Within ML-r2SCAN+rVV10, CuAl(001) [C2/m] deposited on CdSe(110) [F-43m] (remark: this method failed a lab check) is found to have a work of separation of 1.17 J/m².

Cd(0001) [P6<sub>3</sub>/mmc] deposited on FeSi(110) [P2<sub>1</sub>3] was studied in ML-r2SCAN+rVV10 (remark: this method failed a lab check), where its work of separation equals 1.87 J/m².

Within ML-r2SCAN+rVV10, Li<sub>3</sub>N(10-10) [P6/mmm] deposited on AlGaN<sub>2</sub>(100) [Pmc2<sub>1</sub>] [wurtzite (11-20)], fit 2 (remark: this method failed a lab check) is found to have a work of separation of 1.85 J/m².

Ir<sub>3</sub>Ge<sub>7</sub>(110) [Im-3m] deposited on Cu(100) [Fm-3m], fit 2 was studied in ML-r2SCAN+rVV10 (remark: this method failed a lab check), where its work of separation equals 2.64 J/m².

Pm-3m YPd3(100) on Pmc21 AlGaN2(010) [wurtzite (10-10)] was studied in ML-r2SCAN+rVV10 (remark: this method failed a lab check), where its work of separation equals 2.66 J/m².

Within ML-r2SCAN+rVV10, F-43m LiAlGe(100) on I-42d CuInSe2(101) (remark: this method failed a lab check) is found to have a work of separation of 1.27 J/m².

RuO<sub>2</sub>(110) [P4<sub>2</sub>/mnm] deposited on NiSi<sub>2</sub>(111) [Fm-3m] was studied in ML-r2SCAN+rVV10 (remark: this method failed a lab check), where its work of separation equals 2.72 J/m².

Within ML-r2SCAN+rVV10, Bi(0001) [R-3m] deposited on ZnSb<sub>2</sub>O<sub>6</sub>(101) [P4<sub>2</sub>/mnm] (remark: this method failed a lab check) is found to have a work of separation of 0.75 J/m².

Within ML-r2SCAN+rVV10, Mo<sub>5</sub>Si<sub>3</sub>(101) [I4/mcm] deposited on BaGeF<sub>6</sub>(11-20) [R-3m] (remark: this method failed a lab check) is found to have a work of separation of 0.58 J/m².

Ni<sub>3</sub>S<sub>2</sub>(10-11) [R32] deposited on 4H SiC(11-20) was studied in ML-r2SCAN+rVV10 (remark: this method failed a lab check), where its work of separation equals 1.86 J/m².

Nb<sub>5</sub>Si<sub>3</sub>(110) [I4/mcm] deposited on Au(110) [Fm-3m], fit 3 was studied in ML-r2SCAN+rVV10 (remark: this method failed a lab check), where its work of separation equals 3.68 J/m².

Within ML-r2SCAN+rVV10, AgInSe<sub>2</sub>(101) [I-42d] deposited on NbGe<sub>2</sub>(0001) [P6<sub>2</sub>22] (remark: this method failed a lab check) is found to have a work of separation of 1.32 J/m².

P21/c La2Si2O7(001) on I41/a ZrGeO4(001) was studied in ML-r2SCAN+rVV10 (remark: this method failed a lab check), where its work of separation equals 1.28 J/m².

Within ML-r2SCAN+rVV10, PbZrO<sub>3</sub>(001) [Pbam] deposited on InAs(100) [F-43m] (remark: this method failed a lab check) is found to have a work of separation of 1.04 J/m².

LiO(0001) [P6<sub>3</sub>/mmc] deposited on TiC(100) [Fm-3m] was studied in ML-r2SCAN+rVV10 (remark: this method failed a lab check), where its work of separation equals 1.50 J/m².

GeO<sub>2</sub>(100) [P4<sub>2</sub>/mnm] deposited on CaIr<sub>2</sub>P<sub>2</sub>(10-10) [P3<sub>2</sub>21] was studied in ML-r2SCAN+rVV10 (remark: this method failed a lab check), where its work of separation equals 1.33 J/m².

CdSe(110) [F-43m] deposited on KLuS<sub>2</sub>(0001) [R-3m] was studied in ML-r2SCAN+rVV10 (remark: this method failed a lab check), where its work of separation equals 0.26 J/m².

Within ML-r2SCAN+rVV10, ZnTe(110) [F-43m] deposited on GdAlO<sub>3</sub>(001) [Pnma] (remark: this method failed a lab check) is found to have a work of separation of 0.72 J/m².

MoO<sub>3</sub>(100) [Pnma] deposited on BaSnO<sub>3</sub>(100) [Pm-3m] was studied in ML-r2SCAN+rVV10 (remark: this method failed a lab check), where its work of separation equals 0.52 J/m².

Ia-3 La2O3(110) on I-4 InPS4(100) was studied in ML-r2SCAN+rVV10 (remark: this method failed a lab check), where its work of separation equals 0.50 J/m².

Fd-3m NdPt2(111) on I222 Ag2BaSnSe4(010) was studied in ML-r2SCAN+rVV10 (remark: this method failed a lab check), where its work of separation equals 2.03 J/m².

LaCu<sub>2</sub>(10-11) [P6/mmm] deposited on Bi<sub>2</sub>Se<sub>3</sub>(0001) [R-3m] was studied in ML-r2SCAN+rVV10 (remark: this method failed a lab check), where its work of separation equals 1.75 J/m².

Within ML-r2SCAN+rVV10, La(111) [Fm-3m] deposited on GeTe(11-20) [R3m] (remark: this method failed a lab check) is found to have a work of separation of 2.36 J/m².

Within ML-r2SCAN+rVV10, Te<sub>2</sub>O<sub>5</sub>(100) [P2<sub>1</sub>] deposited on La<sub>4</sub>Ti<sub>3</sub>O<sub>12</sub>(0001) [R-3], fit 2 (remark: this method failed a lab check) is found to have a work of separation of 0.97 J/m².

CuScO<sub>2</sub>(11-20) [P6<sub>3</sub>/mmc] deposited on BAs(110) [F-43m] was studied in ML-r2SCAN+rVV10 (remark: this method failed a lab check), where its work of separation equals 1.09 J/m².

Within ML-r2SCAN+rVV10, Ti(10-10) [P6<sub>3</sub>/mmc] deposited on NaF(100) [Fm-3m] (remark: this method failed a lab check) is found to have a work of separation of 0.75 J/m².

Within ML-r2SCAN+rVV10, Au(110) [Fm-3m] deposited on AlAs(100) [F-43m] (remark: this method failed a lab check) is found to have a work of separation of 1.91 J/m².

Within ML-r2SCAN+rVV10, ThN(100) [Fm-3m] deposited on CaMg<sub>2</sub>Sb<sub>2</sub>(0001) [P-3m1] (remark: this method failed a lab check) is found to have a work of separation of 1.17 J/m².

Within ML-r2SCAN+rVV10, LiAlSi(100) [F-43m] deposited on BaSrTi<sub>2</sub>O<sub>6</sub>(110) [I4mm] [perovskite (100)] (remark: this method failed a lab check) is found to have a work of separation of 1.80 J/m².

CuAl(10-1) [C2/m] deposited on In<sub>4</sub>Se<sub>3</sub>(010) [Pnnm] was studied in ML-r2SCAN+rVV10 (remark: this method failed a lab check), where its work of separation equals 0.82 J/m².

P63/mmc InSe(0001) on I4/mmm MoSi2(001) was studied in ML-r2SCAN+rVV10 (remark: this method failed a lab check), where its work of separation equals 0.42 J/m².

IrGe(001) [Pnma] deposited on ScPdSb(100) [F-43m] was studied in ML-r2SCAN+rVV10 (remark: this method failed a lab check), where its work of separation equals 2.04 J/m².